Estimates from a network trained on simulations for materials that may not exist

At the ML-r2SCAN and HSE06 level, Cs2CaH2F2 (space group I4/mmm) shows a static k value of 7.8.
At the ML-r2SCAN and r2SCAN+rVV10 level, LiHoTe2 (space group R-3m) shows a static k value of 19.5.
According to ML-r2SCAN and r2SCAN+rVV10, C10H12N2O2 (space group P-1) has a static k value of 4.03.
At the ML-r²SCAN level, BiIn31O48 (space group R3) shows a static k value of 14.8.
According to ML-r²SCAN, LiSr2AtO6 (space group I4/mmm) has a static k value of 19.3.
According to ML-r2SCAN+U and HSE06, AgTiNbO5 (space group I4/mmm) has a static k value of 35.6.
At the ML-r²SCAN level, Ag3B7O13Cl (space group F-43c) shows a static k value of 12.1.
At the ML-r2SCANh level, ScSb3O6 (space group P63/mcm) shows a static k value of 17.4.
According to ML-r²SCAN, SrPbGeO4 (space group P212121) has a static k value of 15.9.
According to ML-r²SCAN, CoPS (space group P21/c) has a static k value of 21.5.
At the ML-r2SCAN and r2SCAN+rVV10 level, SnGe4Ir6Se15S2 (space group P2/m) shows a static k value of 16.8.
At the ML-r²SCAN level, Ba4InSbF8 (space group Cmmm) shows a static k value of 13.7.
According to ML-r²SCAN, Eu12Y12Ta2O41 (space group P222) has a static k value of 18.8.
At the ML-r2SCAN+rVV10 and PBEsol level, Cs2PaUSe6 (space group Fm-3m) shows a static k value of 35.1.
At the ML-r²SCAN level, FrAl(SO4)2 (space group P-3) shows a static k value of 5.71.
At the ML-r2SCAN and r2SCAN+rVV10 level, Sr3Er2Ru12O36 (space group P-3m1) shows a static k value of 23.0.
According to ML-r²SCAN, Zn4In2Ga8O19 (space group P2/m) has a static k value of 11.2.
According to ML-r²SCAN, GeIrTe (space group P21) has a static k value of 25.4.
At the ML-r²SCAN level, SrHfTeO6 (space group P312) shows a static k value of 10.6.
At the ML-r²SCAN level, Ce6ZnSi2S14 (space group I4cm) shows a static k value of 17.9.
At the ML-r2SCAN+U level, Ti4Tl2In3Co3O20 (space group P21) shows a static k value of 36.0.
According to ML-r2SCAN and r2SCAN+rVV10, ZrHfS6 (space group Pm) has a static k value of 10.2.
According to ML-r²SCAN, LaVO4 (space group I41/a) has a static k value of 17.3.
According to ML-r²SCAN, Li6Zn3N4 (space group P3m1) has a static k value of 15.0.
According to ML-r²SCAN, BaIn2Si3Te2O16 (space group P-42m) has a static k value of 9.2.
According to ML-r2SCAN+U and HSE06, Ba2MnCO6 (space group P21/c) has a static k value of 17.3.
According to ML-r²SCAN, Mg4Si2Te2S9 (space group P63mc) has a static k value of 10.0.
According to ML-HSE, SrZnBe2(BO3)2F2 (space group P-3) has a static k value of 9.4.
According to ML-r²SCAN, C20H22CuN4O8 (space group P-1) has a static k value of 4.37.
At the ML-r²SCAN level, SrHf2Mg3Zr2Se4S8 (space group P21/m) shows a static k value of 23.0.
At the ML-r2SCAN+U and HSE06 level, Cs2LiVF6 (space group P-1) shows a static k value of 7.4.
According to ML-r2SCAN+U and HSE06, Cu2WO6 (space group Pc) has a static k value of 24.7.